Estimated by a model fitted to DFT

Compound; Functional; Remark; Work of interfacial separation [J/m2]
ZrPtGe(100) (Pnma) deposited on Bi2O3(10-1) (P21/c); estimated r2SCAN+rVV10; this method failed a lab check: work of separation; 3.29